Approximate values from a learned model (not first-principles results)

Formula, Theory, Remark, Threshold voltage shift [V]
amorphous SiO2/HfO2 with an oxide layer of 75% Tm and 25% Sr, ML-DFT (r2SCAN), a learned potential made the glass; this method failed a lab check; the HfO2 is largely crystalline, -0.514